These calculated values have been blurred a little, so none is exact

ZB GaAs, gallium–copper complex (Ga_As–Cu_Ga) / approximate hybrid DFT (HSE06) (remark: Cu_Ga–Ga_As(+2) can rearrange into a lower defect; Cu_Ga–Ga_As can rearrange into a lower defect) / binding energy (energy released on pairing) for Cu_Ga^{×} + Ga_As^{•} + h⁺ ⇌ (Cu_Ga–Ga_As)^{••} 2.16 eV
bixbyite In2O3 (space group Ia-3, No. 206), titanium–gallium complex (Ti_In–Ga_In) / approximate hybrid DFT (HSE06) / binding energy (energy released on pairing) for Fermi energy at the conduction band edge 0.01 eV
m-ZrO2, fluorine–strontium complex (F_i–Sr_Zr) / approximate hybrid DFT (HSE06) (remark: Sr_Zr–F_i can rearrange into a lower defect; F_i can rearrange into a lower defect) / binding energy (energy released on pairing) for Fermi energy at mid-gap 0.37 eV
wurtzite GaN (space group P63mc), C on N's site next to interstitial F / approximate hybrid DFT (HSE06) (remark: C_N–F_i can rearrange into a lower defect; F_i can rearrange into a lower defect) / binding energy (energy released on pairing) for Fermi energy at mid-gap 0.75 eV
θ-Al2O3 (space group C2/m, No. 12), vacancy–gallium complex (Vac_O–Ga_Al) / approximate hybrid DFT (HSE06) / binding energy (energy released on pairing) for Ga_Al^{×} + Vac_O^{×} ⇌ (Ga_Al–Vac_O)^{×} 1.35 eV
monoclinic HfO2, zirconium–indium complex (Zr_Hf–In_Hf) / approximate hybrid DFT (HSE06) (remark: the host may rearrange around In_Hf(+1)) / binding energy (energy released on pairing) for In_Hf^{•} + Zr_Hf^{×} ⇌ (In_Hf–Zr_Hf)^{•} -0.62 eV
cubic InP (space group F-43m, No. 216), magnesium–carbon complex (Mg_In–C_P) / approximate hybrid DFT (HSE06) / binding energy (energy released on pairing) for C_P′ + Mg_In′ + h⁺ ⇌ (C_P–Mg_In)′ 0.1 eV
4H-SiC, chlorine–boron complex (Cl_C–B_Si) / approximate hybrid DFT (HSE06) / binding energy (energy released on pairing) for B_Si′ + Cl_C^{×} ⇌ (B_Si–Cl_C)′ 1.64 eV
InGaZnO4 (space group P2/m), Ga on Zn's site next to a vacancy of In, an ordered alloy / approximate hybrid DFT (HSE06) (remark: Ga_Zn–v_In can rearrange into a lower defect) / binding energy (energy released on pairing) for Ga_Zn^{•} + Vac_In′′ ⇌ (Ga_Zn–Vac_In)′ 0.67 eV
molybdenite (MoS2) (space group P63/mmc, No. 194), hydrogen–vacancy complex (H_i–Vac_Mo) / approximate hybrid DFT (HSE06) (remark: v_Mo–H_i(-3) may not be converged) / binding energy (energy released on pairing) for Vac_Mo′′ + H_i′ ⇌ (Vac_Mo–H_i)′′′ 2.11 eV
wurtzite AlN (space group P63mc, No. 186), hafnium–germanium complex (Hf_Al–Ge_Al) / approximate hybrid DFT (HSE06) / binding energy (energy released on pairing) for Fermi energy at the valence band edge -0.55 eV
B4 ZnO, nitrogen–silver complex (N_O–Ag_Zn) / approximate hybrid DFT (HSE06) / binding energy (energy released on pairing) for Ag_Zn^{×} + N_O^{×} ⇌ (Ag_Zn–N_O)^{×} 0.37 eV
quartz (SiO2) (space group P3221, No. 154), tin–germanium complex (Sn_Si–Ge_Si) / approximate hybrid DFT (HSE06) / binding energy (energy released on pairing) for Fermi energy at mid-gap 0.33 eV
tetragonal SrTiO3 (space group I4/mcm, No. 140), lanthanum–aluminum complex (La_Sr–Al_Ti) / approximate hybrid DFT (HSE06) (remark: sensitive to the host's soft mode; the perfect host can distort, which the reference lacks) / binding energy (energy released on pairing) for Al_Ti′ + La_Sr^{•} ⇌ (Al_Ti–La_Sr)^{×} 0.25 eV
cubic Y2O3 (space group Ia-3, No. 206), vacancy–hafnium complex (Vac_O–Hf_Y) / approximate hybrid DFT (HSE06) / binding energy (energy released on pairing) for Hf_Y′ + Vac_O′ ⇌ (Hf_Y–Vac_O)′′ 0.18 eV
rutile GeO2 (space group P42/mnm), As on Ge's site next to a vacancy of O / approximate hybrid DFT (HSE06) / binding energy (energy released on pairing) for neutral defects 2.09 eV
monoclinic Ga2O3, nitrogen–lithium complex (N_O–Li_Ga) / approximate hybrid DFT (HSE06) / binding energy (energy released on pairing) for Fermi energy at mid-gap 0.77 eV
anatase TiO2, vacancy–niobium complex (Vac_O–Nb_Ti) / approximate hybrid DFT (HSE06) / binding energy (energy released on pairing) for neutral defects -0.77 eV
c-Si, oxygen–lithium complex (O_i–Li_i) / approximate hybrid DFT (HSE06) / binding energy (energy released on pairing) for neutral defects 0.02 eV
beta-Si3N4 (space group P63/m, No. 176), hydrogen–carbon complex (H_i–C_N) / approximate hybrid DFT (HSE06) / binding energy (energy released on pairing) for Fermi energy at the valence band edge -1.12 eV
HfSiO4 (space group I41/amd), N on O's site next to P on Si's site / approximate hybrid DFT (HSE06) / binding energy (energy released on pairing) for neutral defects 5.3 eV
zinc-blende SiGe, fluorine–antimony complex (F_i–Sb_Si), an ordered alloy / approximate hybrid DFT (HSE06) (remark: F_i can rearrange into a lower defect) / binding energy (energy released on pairing) for Sb_Si^{•} + F_i′ ⇌ (Sb_Si–F_i)^{×} 0.43 eV
rock-salt MgO, vacancy–sodium complex (Vac_O–Na_Mg) / approximate hybrid DFT (HSE06) / binding energy (energy released on pairing) for Na_Mg′ + Vac_O^{×} ⇌ (Na_Mg–Vac_O)′ 0.06 eV
CaF2 (space group Fm-3m, No. 225), sodium–lanthanum complex (Na_Ca–La_Ca) / approximate hybrid DFT (HSE06) / binding energy (energy released on pairing) for neutral defects 8.5 eV